Task: estimate the ML-r²SCAN+U result for CoBiO3 (Pnma).
Answer: C33 248 GPa

Q: What does ML-r²SCAN give for ScAgGeSn (P-3m1)?
A: The ρ0λ product is 20.2 ×10⁻¹⁶ Ω m².